Neural-network predictions for possibly hypothetical materials (not first-principles results).

With an ML model of a dielectric-dependent hybrid + SOC, we obtain for the junction between Ba₀.₅Ca₀.₅Zr₀.₇₅Hf₀.₂₅O₃ and SrZrO₃ on KTa₀.₇₅Nb₀.₂₅O₃(001) (remark: this method failed a lab check) a conduction band offset (SrZrO₃ relative to Ba₀.₅Ca₀.₅Zr₀.₇₅Hf₀.₂₅O₃) of 0.26 eV.